These calculated values have been blurred a little, so none is exact.

Based on approximate DFT-r2SCAN, the energy to transfer the dopant from the GaAs interior to the interface for beryllium substituted for aluminum or gallium at the interface between Al₀.₂₅Ga₀.₇₅As and the GaAs(001) substrate (0.78×10¹⁴ per cm²) is estimated at about 0.04 eV.
The approximate DFT-r2SCAN result for the energy to transfer the dopant from the AlN interior to the interface of substitutional As on the N site at the AlN/GaN(0001) interface (0.71×10¹⁴ per cm²) is -1.4 eV.
What does approximate DFT-HSE06 give for the energy to transfer the dopant from the Si₀.₅Ge₀.₅ interior to the interface of In in place of Ge or Si at the interface of Si0.5Ge0.5 on Ge(001) (1.55×10¹⁴ per cm²) (remark: the alloy is an ordered stand-in)? -0.2 eV.
Entry for scandium substituted for gallium or indium at the interface between In₀.₅Ga₀.₅As and the InP(001) substrate (0.72×10¹⁴ per cm²): approximate DFT-r2SCAN energy to transfer the dopant from the InP interior to the interface = about 0.11 eV.
For reference, the approximate DFT-r2SCAN impurity energy at the interface relative to the Ge interior for Ge on (001)-oriented Si₀.₂₅Ge₀.₇₅ with Se occupying Ge or Si lattice sites at the interface (1.59×10¹⁴ per cm²) (remark: the alloy is an ordered stand-in) is -0.13 eV.
The approximate DFT-r2SCAN functional places the energy to transfer the dopant from the Al₀.₂₅Ga₀.₇₅As interior to the interface for substitutional P on the As site at the Al₀.₂₅Ga₀.₇₅As/GaAs(001) interface (0.78×10¹⁴ per cm²) at 0.09 eV.
Entry for tin substituted for gallium or indium at the interface between In₀.₂₅Ga₀.₇₅N and the GaN(0001) substrate (2.85×10¹⁴ per cm²): approximate DFT-r2SCAN energy to transfer the dopant from the In₀.₂₅Ga₀.₇₅N interior to the interface = -0.05 eV.
Approximate DFT-r2SCAN energy to transfer the dopant from the Si₀.₅Ge₀.₅ interior to the interface for a substitutional Mg impurity (Ge or Si site) at the Si₀.₅Ge₀.₅-on-Si(001) interface (0.84×10¹⁴ per cm²) (remark: the alloy is an ordered stand-in): 0.09 eV.
Here the energy to transfer the dopant from the Si₀.₅Ge₀.₅ interior to the interface for B in place of Ge or Si at the interface of Si0.5Ge0.5 on Si(110) (1.19×10¹⁴ per cm²) (remark: the alloy is an ordered stand-in) is given by approximate DFT-r2SCAN as 0.08 eV.
Entry for boron substituted for gallium or indium at the interface between In₀.₂₅Ga₀.₇₅N and the GaN(0001) substrate (2.85×10¹⁴ per cm²): approximate DFT-r2SCAN energy to transfer the dopant from the GaN interior to the interface = about -0.7 eV.
We report the approximate DFT-r2SCAN energy to transfer the dopant from the InP interior to the interface for N in place of As or P at the interface of In0.5Ga0.5As on InP(001) (0.72×10¹⁴ per cm²) as -0.01 eV.
In approximate DFT-r2SCAN, the impurity energy at the interface relative to the Si interior associated with Bi in place of Si at the interface of GaP on Si(001) (1.69×10¹⁴ per cm²) is about 0.1 eV.
The approximate DFT-HSE06 number for the energy to transfer the dopant from the GaAs interior to the interface of selenium substituted for arsenic or phosphorus at the interface between In₀.₅Ga₀.₅P and the GaAs(001) substrate (1.56×10¹⁴ per cm²) is -0.14 eV.
In approximate DFT-HSE06, the impurity energy at the interface relative to the Si interior associated with As in place of Ge or Si at the interface of Si0.5Ge0.5 on Si(111) (1.95×10¹⁴ per cm²) (remark: the alloy is an ordered stand-in) is about 0.00 eV.
The approximate DFT-r2SCAN result for the energy to transfer the dopant from the Si₀.₇₅Ge₀.₂₅ interior to the interface of a substitutional Al impurity (Ge or Si site) at the Si₀.₇₅Ge₀.₂₅-on-Si(001) interface (1.69×10¹⁴ per cm²) (remark: the alloy is an ordered stand-in) is 0.11 eV.
If you need the energy to transfer the dopant from the GaAs interior to the interface for an interstitial fluorine atom at the interface of Al₀.₅Ga₀.₅As grown on (001)-oriented GaAs (0.78×10¹⁴ per cm²), approximate DFT-r2SCAN gives -0.82 eV.
The approximate DFT-r2SCAN number for the energy to transfer the dopant from the Si₀.₅Ge₀.₅ interior to the interface of the Si₀.₅Ge₀.₅/Si(001) heterojunction with Cu incorporated interstitially at the interface (1.69×10¹⁴ per cm²) (remark: another sort of site lies lower; the alloy is an ordered stand-in) is about -0.3 eV.
